## Pd(111) on Ni2Si(100) (Co2Si structure)
ML-r2SCAN+rVV10 results
remark: this method failed a lab check
contact angle (CA): 13 deg

## Bi(0001)/LaAlO3(10−14) (rhombohedral perovskite structure) interface
ML-r2SCAN+rVV10 results
remark: this method failed a lab check
contact angle (CA): 73 deg

## RuAl(110) on Nb-ended NbB2(0001) (aluminium diboride structure)
ML-r2SCAN+rVV10 results
remark: this method failed a lab check
contact angle (CA): 22 deg

## RuAl(110)/ZnWO4(010) (wolframite structure) interface
ML-r2SCAN+rVV10 results
remark: this method failed a lab check
contact angle (CA): 125 deg

## Re(0001) on Ta2C(01−12) (anti-CdI2 structure)
ML-r2SCAN+rVV10 results
remark: this method failed a lab check
contact angle (CA): 71 deg

## Ir(001)/NiGe(210) (MnP structure) interface
ML-r2SCAN+rVV10 results
remark: this method failed a lab check
contact angle (CA): 86 deg

## Li(110)/Al2SiO5(101) (andalusite structure) interface
ML-r2SCAN+rVV10 results
remark: this method failed a lab check
contact angle (CA): 10 deg

## Pt3Sn(111)/N-terminated TaN(0001) (tungsten carbide structure) interface
ML-r2SCAN+rVV10 results
remark: this method failed a lab check
contact angle (CA): 67 deg

## Hf(0001)/LaAlO3(10−10) (rhombohedral perovskite structure) interface
ML-r2SCAN+rVV10 results
remark: this method failed a lab check
contact angle (CA): 95 deg

## Cu(001)/Ti2N(111) (anti-rutile structure) interface
ML-r2SCAN+rVV10 results
remark: this method failed a lab check
contact angle (CA): 65 deg

## Bi(0001)/CuAlO2(01−12) (delafossite structure) interface
ML-r2SCAN+rVV10 results
remark: this method failed a lab check
contact angle (CA): 70 deg

## Pb(111) on TiAl-ended Ti3AlC(001) (antiperovskite structure)
ML-r2SCAN+rVV10 results
remark: this method failed a lab check
contact angle (CA): 0 deg

## RuAl(110)/MgTiO3(10−14) (ilmenite structure) interface
ML-r2SCAN+rVV10 results
remark: this method failed a lab check
contact angle (CA): 123 deg

## Bi(0001) on HfGeO4(112) (scheelite structure)
ML-r2SCAN+rVV10 results
remark: this method failed a lab check
contact angle (CA): 5 deg

## Os(0001)/TeO2(100) (paratellurite structure) interface
ML-r2SCAN+rVV10 results
remark: this method failed a lab check
contact angle (CA): 130 deg

## V(110) on TiO2-ended BaTiO3(001) (cubic perovskite structure)
ML-r2SCAN+rVV10 results
remark: this method failed a lab check
contact angle (CA): 81 deg

## Al3Sc(111) on WB(112) (α-MoB structure)
ML-r2SCAN+rVV10 results
remark: this method failed a lab check
contact angle (CA): 3 deg

## Cr(110)/NaF(001) (rock salt structure) interface
ML-r2SCAN+rVV10 results
remark: this method failed a lab check
contact angle (CA): 150 deg

## Bi(0001)/MoN(10−10) (δ-MoN structure) interface
ML-r2SCAN+rVV10 results
remark: this method failed a lab check
contact angle (CA): 7 deg

## Al3Sc(111) on BaF2(110) (fluorite structure)
ML-r2SCAN+rVV10 results
remark: this method failed a lab check
contact angle (CA): 131 deg

## Ir(001)/YF3(111) (β-YF3 structure) interface
ML-r2SCAN+rVV10 results
remark: this method failed a lab check
contact angle (CA): 144 deg

## Bi(0001)/W2C(111) (ζ-Fe2N structure) interface
ML-r2SCAN+rVV10 results
remark: this method failed a lab check
contact angle (CA): 0 deg

## Ir(111)/SrVO3(110) (cubic perovskite structure) interface
ML-r2SCAN+rVV10 results
remark: this method failed a lab check
contact angle (CA): 124 deg

## Pb(001)/N-terminated Ta2N(0001) (ε-Fe2N structure) interface
ML-r2SCAN+rVV10 results
remark: this method failed a lab check
contact angle (CA): 48 deg

## Li(110) on ZnO(11−20) (wurtzite structure)
ML-r2SCAN+rVV10 results
remark: this method failed a lab check
contact angle (CA): 0 deg

## Pt(001) on Ta-ended Ta2N(10−11) (ε-Fe2N structure)
ML-r2SCAN+rVV10 results
remark: this method failed a lab check
contact angle (CA): 2 deg

## Ir(111) on MoN(0001) (δ-MoN structure)
ML-r2SCAN+rVV10 results
remark: this method failed a lab check
contact angle (CA): 82 deg

## Ca(111)/Ta-terminated TaB2(0001) (aluminium diboride structure) interface
ML-r2SCAN+rVV10 results
remark: this method failed a lab check
contact angle (CA): 0 deg

## W(110)/B-terminated W2B(001) (CuAl2 structure) interface
ML-r2SCAN+rVV10 results
remark: this method failed a lab check
contact angle (CA): 61 deg

## TiN(001) on Ti2N(111) (anti-rutile structure)
ML-r2SCAN+rVV10 results
remark: this method failed a lab check
contact angle (CA): 63 deg

## Ca(111) on CoSi(110) (FeSi structure)
ML-r2SCAN+rVV10 results
remark: this method failed a lab check
contact angle (CA): 0 deg

## In(101)/CdF2(111) (fluorite structure) interface
ML-r2SCAN+rVV10 results
remark: this method failed a lab check
contact angle (CA): 89 deg